Estimated by a model fitted to DFT

Fm3̄m DyH₂(111) deposited on Fm3̄m NiSi₂(110) by ML-predicted r2SCAN+rVV10 => work of separation 2.05 J/m^2
Fm3̄m Ir₂P(100) deposited on F4̄3m InP(100) by ML-predicted r2SCAN+rVV10 (remark: this method failed a lab check: work of separation) => work of separation 3.98 J/m^2
P6/mmm VB₂(101̄1) deposited on Fm3̄m PtSn₂(111) by ML-predicted r2SCAN+rVV10 => work of separation 1.46 J/m^2
Cmcm SrSn(111) on F-43m SiGe(110) by ML-predicted r2SCAN+rVV10 (remark: this method failed a lab check: work of separation) => work of separation 1.54 J/m^2
Fm3̄m Ni(100) deposited on Pnnm Zr₂Se(110) by ML-predicted r2SCAN+rVV10 => work of separation 4 J/m^2
Pm3̄m ScPd₃(111) deposited on Fm3̄m Rb₂Se(111) by ML-predicted r2SCAN+rVV10 (remark: this method failed a lab check: work of separation) => work of separation 0.91 J/m^2
Pbcn V₂C(110) deposited on Fd3̄m ZrMo₂(100) by ML-predicted r2SCAN+rVV10 => work of separation 4.78 J/m^2
C2/m NbSb₂(201̄) deposited on Fm3̄m Cu(100) by ML-predicted r2SCAN+rVV10 => work of separation 2.12 J/m^2